Crystal; Space group; Case; Functional; IP [eV]
triclinic In8 O21; P-1; (012) face; ML-r²SCAN; 5.86
CuNbO4; Pbcm; (110) surface; ML-r²SCAN; 7.42
tetragonal F4 Fe1 Li1; I41/a; (112) face; ML-r²SCAN; 8.49
monoclinic O7 Pa2 Pb2; P2/c; (100) face; ML-r²SCAN; 5.28
orthorhombic Ga2 Ge1 Mg1 N4; Pmn21; (110) face; ML-r2SCAN+rVV10; 5.36
triclinic Bi1 Mg3 O36 V16; P1; (10-1) face; ML-r2SCAN+U+rVV10; 5.37
orthorhombic Ca1 Fe4 Mg5 O12; Cmmm; (221) face; ML-r²SCAN; 4.51
monoclinic C16H14CoN8; P21/c; (100) face; ML-r2SCAN+rVV10; 4.76
tetragonal Cd1 I2; P42/nmc; (101) face; ML-r2SCAN+rVV10; 6.50
triclinic O13 P4 Pb3; P-1; (111) face; ML-r2SCAN+rVV10; 6.83
monoclinic Al1 H2 O2 Y1; P21/c; (21-2) face; ML-r²SCAN; 5.92
monoclinic Ba1 Rb1 S4 V1; P21/m; (100) face; ML-r2SCAN+rVV10; 5.12